Estimated by a model fitted to DFT

crystal & functional & remark & work of separation [J/m²] \\
\hline
monoclinic Te$_2$O$_5$(001)/rhombohedral NaInSe$_2$(11-20) & surrogate r2SCAN+rVV10 & - & 0.7 \\
Tl(0001) on top of BaO(110) (rock salt type) & surrogate r2SCAN+rVV10 & this method failed a lab check: a work of adhesion's change between two substrates & 0.8 \\
orthorhombic SrHfO$_3$(010)/NaCl-type KH(100) & surrogate r2SCAN+rVV10 & - & 1.6 \\
orthorhombic TiSi(110)/monoclinic La$_2$SiO$_5$(10-1) & surrogate r2SCAN+rVV10 & this method failed a lab check: work of separation & 1.3 \\